Approximate values from a learned model.

We ran ML-r2SCAN+rVV10 on intermetallic Ba2AgPd (No. 160) and found that its sunlight absorbed by an opaque piece is 51.1 %.
We ran ML-r2SCAN+U on Al2V4O3F13 (R-3) (at 300 K) and found that its heat capacity weighted anharmonic linewidth percent of frequency is 1.51.
We ran ML-r2SCAN meta-GGA on intermetallic Y3Ti2Bi3 (No. 193) and found that its states at the Fermi level is 0.468 per eV per atom.
We ran ML-r2SCAN shifted to the HSE06 gap on KGdCl4 (I41/a) and found that its birefringence at 589 nm is 0.0130.
When Ba7Nd7Ga7Te2Ir8 (No. 160) is calculated with ML-r2SCAN+rVV10, the universal anisotropy index is 0.32.
We ran ML-r2SCAN+rVV10 with HSE06 band edges on substitutional Mg on the In site in CdInAsS (No. 160) (remark: further charges may be stable) and found that its transition level below conduction band (0/-1) is 0.88 eV.
We ran ML-r2SCAN meta-GGA on Cu2Nb3TeS6 (No. 38) and found that its interband ε2 (5 eV) is 10.2.
We ran ML-r2SCAN meta-GGA on intermetallic La2Zn2Ga (No. 12) and found that its elastic constant (C33) is 80 GPa.
We ran ML-r2SCAN meta-GGA on titanium nickel aluminum germanide (Ti4NiAlGe2) (No. 187) and found that its reflectance (450 nm) is 47.9 %.
We ran ML-r2SCAN+rVV10 on Pm-3m LuMg(110) on Im-3 IrP3(110), fit 2 and found that its interface dipole is -0.65 eV.
We ran ML-r2SCAN meta-GGA on Zn4Cd3CoC3N (P42/mmc) and found that its size of the spin polarisation at Fermi level is 0.4 %.
We ran ML-r2SCAN meta-GGA on Li5Sr2Pd5 (Pmmm) and found that its density is 5.67 g/cm³.
When Nb9Al3HgAu7 (Cm) is calculated with ML-r2SCAN meta-GGA, the reflectance (633 nm) is 56.4 %.
When Sr2AlReO6 (R-3) is calculated with ML-r2SCAN+U, the reflectance (dip in reflectance) is 6.6 %.
We ran ML-HSE06 hybrid DFT on In2SbTe2 (No. 8) and found that its estimated least direct gap is 1.06 eV.
We ran ML-r2SCAN meta-GGA on ZnBeP2ON4 (Cmc21) and found that its zero point energy is 108 meV/atom.
When rubidium calcium protactinium oxide (Rb3Ca2PaO6) (No. 12) is calculated with ML-r2SCAN + SOC, the conduction spin splitting coefficient α is 0.0000 eV Å.
We ran ML-r2SCAN + SOC on I2(Se2O5)(SeO3)2 (No. 15) and found that its valence spin splitting coefficient α is 0.0000 eV Å.
When ordered Ba2.25Sr0.75GeO5 (No. 113) is calculated with ML-r2SCAN meta-GGA, the r2SCAN gap without the coupling is 4.00 eV.
When AcCoSeO6 (P-1) (at 300 K) is calculated with ML-r2SCAN+U, the frequency below which heat is carried (90%) is 242 cm-1.
We ran ML-r2SCAN+rVV10 on Ti3BiSb2Te3 (C2/m) and found that its formation energy with spin-orbit coupling is -0.55 eV/atom.
When intermetallic W3IrFe4 (No. 139) is calculated with ML-r2SCAN meta-GGA, the Young's modulus is 248 GPa.
We ran ML-r2SCAN meta-GGA on intermetallic Pd5CuSn3 (No. 193) and found that its Curie Weiss temperature is 64 K.
We ran ML-HSE06 hybrid DFT on BeZnGe2As4 (No. 82) and found that its refractive index is 3.36.